Estimates, from a fitted model

# ML-estimated band gap [eV]; ML-estimated formation enthalpy [eV/atom]
CsYb(SeO3)2 is 3.46, -2.0
Sn<sub>0.8</sub>Si<sub>0.2</sub> is 0.34, 0.02
Cs2Fe3GeS6 is 1.22, -0.9
Sm2Zr1.98Sn0.02O7 is 4.77, -3.8
MgP2O6 is 8.50, -2.7
K<sub>2</sub>HgSb<sub>4</sub>S<sub>8</sub> is 1.95, -0.55
Al<sub>2</sub>Ag<sub>2</sub>Sb<sub>2</sub>O<sub>3</sub>Cl<sub>8</sub> is 3.60, -1.5
IH<sub>9</sub>KC<sub>5</sub>O<sub>2</sub>Se is 3.74, -0.37
NaSc(SeS3)2 is 2.01, -0.78
Co4O3 is 1.75, -1.0
Al<sub>1.21</sub>Ga<sub>0.79</sub>O<sub>3</sub> is 6.73, -3.0
YCuTeO is 2.16, -2.0
K<sub>1.98</sub>Tl<sub>0.02</sub>Ga<sub>3</sub>CuSe<sub>6</sub> is 1.72, -0.9
Cu<sub>0.96</sub>Cd<sub>1.04</sub>O<sub>2</sub> is 1.54, -1.0
YLa<sub>2</sub>ClO<sub>4</sub> is 5.15, -3.7
SrBa<sub>0.02</sub>Mg<sub>1.98</sub>N<sub>2</sub> is 2.78, -0.9
ErCuHgS<sub>3</sub> is 1.94, -1.1
CsHgCl<sub>4</sub> is 3.54, -1.3
BaPS is 1.83, -1.6
BaSc<sub>2</sub>S<sub>4</sub> is 2.37, -2.3
Bi<sub>2</sub>Te<sub>0.8</sub>Se<sub>2.2</sub> is 0.24, -0.26
Rb<sub>4</sub>YbLuTe<sub>2</sub>Se<sub>7</sub> is 1.15, -1.3
SrZrO<sub>0.09</sub>Te<sub>2.91</sub> is 0.49, -1.4
CrP(SO<sub>4</sub>)<sub>2</sub> is 3.17, -1.8
La<sub>0.55</sub>Y<sub>0.45</sub>H<sub>3</sub> is 2.23, -0.62
NaGaSnS<sub>4</sub> [#58] is 2.69, -0.9
Cs<sub>2</sub>Ti<sub>0.15</sub>Sn<sub>0.85</sub>Br<sub>6</sub> is 2.27, -1.5
CuSi<sub>0.1</sub>Rh<sub>0.9</sub>O<sub>2</sub> [#166] is 1.94, -0.9
EuYb<sub>2</sub>IO<sub>4</sub> is 2.73, -3.3
Cd<sub>0.92</sub>Be<sub>0.08</sub>Te is 1.69, -0.49
Rb<sub>2</sub>NaLuBr<sub>6</sub> is 5.61, -2.1
Zn<sub>0.88</sub>Co<sub>0.12</sub>O is 3.23, -1.7